Surrogate-model predictions

Fm-3m Yb(111) on P-6m2 MoP(10-11) / ML-r2SCAN+rVV10 / ideal work of separation: 2.66 J/m²
perovskite SrBiO3(010) on a tetragonal strontium disulfide (112) substrate / ML-r2SCAN+rVV10 / ideal work of separation: 1.35 J/m²
P-6m2 WN(0001) on Pm-3m CoAl(110) / ML-r2SCAN+rVV10 / ideal work of separation: 5.52 J/m²
rhombohedral copper aluminum oxide (01-12) on a tetragonal silver aluminum sulfide (101) substrate / ML-r2SCAN+rVV10 / ideal work of separation: 1.21 J/m²
rhombohedral NaInSe2(11-20) on a monoclinic arsenic trisulfide (010) substrate / ML-r2SCAN+rVV10 / ideal work of separation: 0.32 J/m²
hexagonal SrPd5(10-10) on a cubic carbon(100) substrate / ML-r2SCAN+rVV10 (remark: this method failed a lab check: work of separation) / ideal work of separation: 3.5 J/m²
tetragonal molybdenum dioxide (100) on a rhombohedral LaCuO3(01-12) substrate / ML-r2SCAN+rVV10 / ideal work of separation: 1.24 J/m²
cubic YPd3(111) on a trigonal Ni2In3(0001) substrate / ML-r2SCAN+rVV10 / ideal work of separation: 2.44 J/m²